Calculated results with some random noise added

When N at an interstitial site as a nearest neighbour of Cl at a site normally held by C in 4H-SiC is calculated with approximate HSE06 (remark: N_i can rearrange into a lower defect), the defect-pair binding energy for Cl_C(+1) + N_i(-1) → Cl_C–N_i(0) is 2.86 eV.